Surrogate-model predictions (not simulated directly).

ML-r²SCAN+rVV10 with HSE06 band edges run on P213 CoSi (110)/P42/mnm SnO2 (100) Schottky contact (remark: this method failed a lab check) finished: φBn = -0.33 eV